Surrogate-model predictions

[estimated HSE06] bixbyite In2O3, 1NN complex of one Ge atom in place of a host In atom with a single Sc atom replacing In: reaction energy gain for Ge_In(+1) + Sc_In(0) → Ge_In–Sc_In(+1) = 0.03 eV
[ML-HSE06] diamond cubic Si (Fd-3m), nearest-neighbour pair of the Be_i defect and the Li interstitial: pair binding energy (Be_i(0) + Li_i(+1) → Be_i–Li_i(+1)) = 0.45 eV